* Cu3MgO(PO4)2 in C2, Cu and Mg on each other's sites, charge: 0: ML-r²SCAN+U formation energy of a pair of neighbouring anti-site defects 0.49 eV
* As3 C8 Ti11 in Pmm2, no. 25, single C ↔ Ti site swap, charge: 0: ML-r²SCAN formation energy of a pair of neighbouring anti-site defects 9.39 eV
* Al1 Hf3 N2 in P63/mmc, no. 194, single Al ↔ Hf site swap, charge: 0: ML-r²SCAN formation energy of a pair of neighbouring anti-site defects 2.66 eV
* Ti10Si2Sn2Ge in R-3, Sn and Si on each other's sites, charge: 0: ML-r²SCAN formation energy of a pair of neighbouring anti-site defects 0.58 eV
* Hf3 In1 Se6 in Ccce, no. 68, single Hf ↔ Se site swap, charge: 0: ML-r²SCAN formation energy of a pair of neighbouring anti-site defects 5.92 eV
* LaMnCuP2 in I-4m2, P and La on each other's sites, charge: 0: ML-r²SCAN formation energy of a pair of neighbouring anti-site defects 5.81 eV
* strontium hafnium oxide in R-3, no. 148, single Sr ↔ Hf site swap, charge: 0: ML-r²SCAN formation energy of a pair of neighbouring anti-site defects 2.74 eV
* CaGa2As2 in R-3m, Ca and Ga on each other's sites, charge: 0: ML-r²SCAN formation energy of a pair of neighbouring anti-site defects 2.60 eV
* Sb3 Sr5 in P63/mcm, no. 193, single Sb ↔ Sr site swap, charge: 0: ML-r²SCAN+rVV10 formation energy of a pair of neighbouring anti-site defects 5.01 eV
* GaP in F-43m, P and Ga on each other's sites, charge: 0: ML-r²SCAN formation energy of a pair of neighbouring anti-site defects 3.17 eV
* ZnNiSb in F-43m, Zn and Sb on each other's sites, charge: 0: ML-r²SCAN formation energy of a pair of neighbouring anti-site defects 1.56 eV
* NiCo3 in Pm-3m, Co and Ni on each other's sites, charge: 0: ML-r²SCAN formation energy of a pair of neighbouring anti-site defects 0.10 eV
* Al16 Rh7 Zr6 in Fm-3m, no. 225, single Al ↔ Rh site swap, charge: 0: ML-r²SCAN formation energy of a pair of neighbouring anti-site defects 1.37 eV
* As4 Te1 Zr5 in Immm, no. 71, single As ↔ Te site swap, charge: 0: ML-r²SCAN formation energy of a pair of neighbouring anti-site defects -0.13 eV
* Dy3Cu3Sb4 in I-43d, Sb and Dy on each other's sites, charge: 0: ML-r²SCAN+rVV10 formation energy of a pair of neighbouring anti-site defects 4.51 eV
* Al4 Co1 Ga1 Ni1 Zr1 in I4mm, no. 107, single Ga ↔ Al site swap, charge: 0: ML-r²SCAN formation energy of a pair of neighbouring anti-site defects 0.23 eV
* Bi1 C2 P1 Ta4 in P-6m2, no. 187, single Bi ↔ Ta site swap, charge: 0: ML-r²SCAN formation energy of a pair of neighbouring anti-site defects 5.23 eV
* Au2 Cu3 Ti5 Zn10 in P-3m1, no. 164, single Cu ↔ Ti site swap, charge: 0: ML-r²SCAN formation energy of a pair of neighbouring anti-site defects 0.33 eV
* Ge3 Hf5 in P63/mcm, no. 193, single Hf ↔ Ge site swap, charge: 0: ML-r²SCAN formation energy of a pair of neighbouring anti-site defects 4.43 eV
* Mg3 Zr1 in Pm-3m, no. 221, single Mg ↔ Zr site swap, charge: 0: ML-r²SCAN formation energy of a pair of neighbouring anti-site defects 0.79 eV
* Ca3 In5 in Cmcm, no. 63, single In ↔ Ca site swap, charge: 0: ML-r²SCAN formation energy of a pair of neighbouring anti-site defects 1.82 eV
* Ca2 Ge9 Ir3 in Cmcm, no. 63, single Ge ↔ Ir site swap, charge: 0: ML-r²SCAN formation energy of a pair of neighbouring anti-site defects 1.96 eV
* Al4 Ge1 Pd12 Si12 Sn3 in R3m, no. 160, single Pd ↔ Al site swap, charge: 0: ML-r²SCAN formation energy of a pair of neighbouring anti-site defects 1.13 eV
* Nb2 Te3 in P21/m, no. 11, single Nb ↔ Te site swap, charge: 0: ML-r²SCAN formation energy of a pair of neighbouring anti-site defects 4.92 eV